Estimates for ideal, clean interfaces

[ML-r²SCAN+rVV10] Y(0001) bonded to ZrO2-ended BaZrO₃(001) (remark: this method failed a lab check: a work of adhesion's change between two substrates): work of separation W_sep = 1.66 J m⁻²